Estimates for ideal, clean interfaces

L12 Ni3Si(111) on body-centered tetragonal In(110) / ML-predicted r²SCAN+rVV10 / interface separation energy: 2.26 J m⁻²
cubic PbS(110) on cubic Li2S(110) / ML-predicted r²SCAN+rVV10 / interface separation energy: 0.79 J m⁻²
trigonal Co2AlSi2(01-11) on tetragonal ZnGeAs2(110) / ML-predicted r²SCAN+rVV10 (remark: this method failed a lab check: work of separation) / interface separation energy: 1.55 J m⁻²
Pm-3m MgPd(100) on Fm-3m LaTe(100) / ML-predicted r²SCAN+rVV10 / interface separation energy: 2.12 J m⁻²